Estimates, from a fitted model

# ML-estimated ε_0; ML-estimated enthalpy of formation [eV/atom]; ML-estimated Debye temperature [K]
Sm4O3N2, 24.4 -2.88 343
CaTi2P2O8, 12.0 -3.01 478
Sc0.38Al0.62N, 18.4 -1.79 739
CaGa2MnO6, 13.4 -2.36 494
CH5O4P2SCl, 5.3 -1.01 271
NaCu0.4Sn1.6O4, 11.0 -1.83 432
LiSr2ReN4, 14.6 -0.92 332
MgZrNb1.96Ta0.04O8, 23.9 -3.19 515